Estimated by a model fitted to DFT

bulk 2H-MoS2, nearest-neighbour pair of Sb on the Mo sublattice and Ta on the Mo sublattice; ML-estimated HSE06 (remark: shallow levels aren't counted); -1/-2 thermodynamic level below the CBM 1.14 eV